These calculated values have been blurred a little, so none is exact.

The entry for O_{i} migration in Si (charge state 0) (remark: At the highest saddle the closed shell isn't the lowest electronic state) records the approximate HSE06 3D migration energy barrier Em as about 2.98 eV.
Here the Ec − EF at the interface for a film of Sb(0001) [R-3m] on KHoS2(10-11) [R-3m] (remark: this method failed a lab check: a barrier's change between two metals on one substrate; 4f levels left out) is given by approximate r²SCAN+rVV10 with HSE06 band edges as 1.43 eV.
Approximate r²SCAN (Ansatz, on a learned potential's structure, mesh ang: 45) | a Σ5(210) grain boundary in Cu, second form, with C in hole 2 and O for its roomy atom | segregation energy normalized by the number of defects | about -1.0 eV
Result for a bilayer with SnS2 on top of In2Se3-oct, approximate r²SCAN+rVV10 with HSE06 band edges level, conduction band discontinuity ΔEc (positive if higher in SnS2): about 0.3 eV.
